Cd4GeS6 (Cc), Ge interstitial, growth conditions giving the lowest defect formation energy by ML-r²SCAN+rVV10 with HSE06 band edges (remark: further charges may be stable) -> defect formation energy at mid-gap 1.67 eV
MgVF6 (C2) by ML-r²SCAN+U -> CBM effective mass 20.0 m_0
BiMg30O32 (P4/mmm) by ML-DFT-r2SCAN -> shear modulus 118 GPa
InxGa1−xAs (x = 0.4375)–InP heterointerface grown on InAs(001) by ML-HSE06 + spin-orbit coupling (remark: this method failed a lab check) -> valence-band offset (In0.4375Ga0.5625As minus InP) 0.43 eV
monolayer MoSSe (S side down) supported on Pb(100) by ML-r²SCAN+rVV10 -> unrelaxed work of separation W_sep 0.42 J/m^2
Ba4In2Te2Se5 (P4/mbm) by ML-r²SCAN+rVV10 -> CBM effective mass 1.13 m_0
non-crystalline Ta14.2Hf9.9Zr6.8O69 by ML-r²SCAN+rVV10 (remark: a learned potential made the glass) -> E_form -3.37 eV atom⁻¹
NRhGe (P4/nmm) by ML-DFT-r2SCAN -> intraband plasma frequency 4.45 eV